ML-r2SCAN meta-GGA predicts that tetragonal NaZnSiO2(BO3) [I4] has an elastic constant C33 of 120 GPa.
ML-r2SCAN meta-GGA predicts that trigonal Ca2MgCoGa6 [P-3m1] has a highest plasma frequency ωp in any direction of 4.0 eV.
ML-r2SCAN+rVV10 predicts that tetragonal PrCuGe2 [P4/nmm] has a ρ × λ (best axis) of 13 ×10⁻¹⁶ Ω m².
ML-r2SCAN+rVV10 gives rhombohedral Cs4BaCl6 [R-3c] a magnetization M of 0.00 μB per atom.
ML-r2SCAN meta-GGA predicts that ordered inverse spinel magnesium orthostannate [P4122] has a highest longitudinal piezoelectric coefficient g of 0 mV m/N.
ML-r2SCAN meta-GGA predicts that cubic NaZn13 [Fm-3c] (remark: probably metallic, and in good metals electrons carry most of the heat) has an amorphous limit of the lattice thermal conductivity of 0.9 W/(m K).
ML-r2SCAN meta-GGA predicts that Fe2Co8GeP [P63/mmc] has a DOS(EF) of 0.7 per eV per atom.
ML-r2SCAN+U gives orthorhombic Y3CoO6 [Cmc21] (at 300 K) a lattice heat conductivity of 4 W/(m K).